# Machine-learning estimates for materials that may not exist

| compound | space group | functional | result |
|---|---|---|---|
| BiFeO3 | Pnma | ML-r2SCAN+U and HSE06 | electronic part of the relative permittivity (ε_el) 6.98 |
| triclinic Ga2VS4 | P-1 | ML-HSE06 | electronic part of the relative permittivity (ε_el) 6.24 |
| trigonal ordered Mg0.5Cd0.5Se0.5S0.5 | P3m1 | ML-HSE06 | electronic part of the relative permittivity (ε_el) 4.78 |
| monoclinic CaMgP4O12 | C2/c | ML-r2SCAN+U and HSE06 | electronic part of the relative permittivity (ε_el) 2.42 |
| CoLiO2 | P63/mmc | ML-HSE06 | electronic part of the relative permittivity (ε_el) 4.98 |
| monoclinic Ga5Sb3S3 | Cm | ML-r²SCAN | r2SCAN-calculated ε_inf 9.8 |
| rhombohedral TlBaMnTaO6 | R-3m | ML-r2SCANh | electronic part of the relative permittivity (ε_el) 5.30 |
| trigonal Ca3MgP4S14 | P3m1 | ML-r2SCAN and PBEsol+U | electronic part of the relative permittivity (ε_el) 4.74 |
| NiIn3O6 | Ibca | ML-HSE06 | electronic part of the relative permittivity (ε_el) 4.80 |
| SrGeBi6Se8S3 | P21/m | ML-r²SCAN | electronic part of the relative permittivity (ε_el) 13.6 |
| rhombohedral SrCd4Se5 | R3m | ML-r2SCAN and r2SCAN+rVV10 | electronic part of the relative permittivity (ε_el) 5.82 |
| monoclinic Ni(GaF4)F | C2/c | ML-r2SCAN+U and HSE06 | electronic part of the relative permittivity (ε_el) 2.21 |
| triclinic GaHI4 | P-1 | ML-HSE06 | electronic part of the relative permittivity (ε_el) 3.97 |
| triclinic Sc4Zr3O12 | P1 | ML-r²SCAN | electronic part of the relative permittivity (ε_el) 4.65 |
| triclinic RaAlSi5O2N7 | P1 | ML-HSE06 | electronic part of the relative permittivity (ε_el) 3.66 |
| monoclinic ScGa3Si3GeO12 | P21 | ML-r²SCAN | electronic part of the relative permittivity (ε_el) 3.32 |
| monoclinic C16H12O3 | P21 | ML-r²SCAN | r2SCAN-calculated ε_inf 3.06 |
| orthorhombic ordered CaSn0.5Ge0.5N2 | Pmn21 | ML-HSE06 | electronic part of the relative permittivity (ε_el) 5.07 |
| tetragonal Zr3Cu3Ag3GeSe10 | I4/mmm | ML-r2SCAN and r2SCAN+rVV10 | electronic part of the relative permittivity (ε_el) 12.9 |
| monoclinic SrV2O6 | C2/c | ML-r²SCAN | electronic part of the relative permittivity (ε_el) 3.12 |
| perovskite NdScO3 | - | ML-HSE06, on the structure from r2SCAN | ion-clamped dielectric constant from the HSE06 hybrid functional 4.24 |
| Ca2Hf3S8 | C2/m | ML-r²SCAN | r2SCAN-calculated ε_inf 5.91 |
| KNdTe2 | R-3m | ML-HSE06 | electronic part of the relative permittivity (ε_el) 5.88 |
| tetragonal Sc2O2Se | I4/mmm | ML-r²SCAN | r2SCAN-calculated ε_inf 7.10 |